Machine-learning estimates, not calculations

| Compound | Space group | System | Theory | Remark | Result |
|---|---|---|---|---|---|
| 2H-WS2 | P63/mmc | complex of As on the S site and a K_i interstitial | estimated HSE06 | - | binding energy (positive if they attract) (As_S(-1) + K_i(+1) → As_S–K_i(0)) 0.55 eV |
| alpha-CaF2 | - | P substituting for F and Ag at a site normally held by Ca side by side | surrogate HSE06 | - | binding energy associated with Ag_Ca(-1) + P_F(+4) → Ag_Ca–P_F(+3) 3.56 eV |
| HfZrO4 | Pc | As_O-Cr_i complex, an ordered alloy | ML-predicted HSE06 | shallow levels aren't counted | transition level for +6/+5 relative to the VBM 1.54 eV |
| Y2O3 | Ia-3 | B(i) in the +1 charge state, bixbyite | surrogate r2SCAN | - | migration barrier 1.68 eV |
| 4H-SiC | - | first-neighbour pair formed by the Ge-on-Si substitution and the Na_i defect | surrogate HSE06 | - | binding energy (positive if they attract) (between neutral defects) 0.09 eV |
| monoclinic HfO2 | - | substitutional Ta on the Hf site with substitutional I on the O site as its nearest neighbour | surrogate HSE06 | - | fixed-charge binding energy for I_O(-1) + Ta_Hf(-1) → I_O–Ta_Hf(-2) 0.91 eV |
| monoclinic ZrO2 | - | -6 state of the Cd_Zr-V_Zr pair | ML-r2SCAN | - | rate-limiting migration barrier 2.15 eV |
| cubic BAs | F-43m | nearest-neighbor pair of a N atom at an interstitial site and Sn at a B site | ML-estimated HSE06 | shallow levels aren't counted | ε(+1/0) − E_V 0.14 eV |
| zinc-blende InP | - | complex of Cl at a P site and interstitial Mn | estimated HSE06 | shallow levels aren't counted | transition level above valence band (+3/+2) 0.31 eV |
| β-Ga2O3 | - | La in place of one Ga atom next to a Si atom occupying an O site | ML-predicted HSE06 | shallow levels aren't counted | thermodynamic charge transition level (+1/0) from the valence band 2.73 eV |
| Sc2O3 | - | Co_int(+2), bixbyite | ML-HSE06 | - | diffusion barrier 1.47 eV |
| Al2O3 | - | C atom at an interstitial site, q = +2, θ-phase | surrogate HSE06 | - | migration energy 1.34 eV |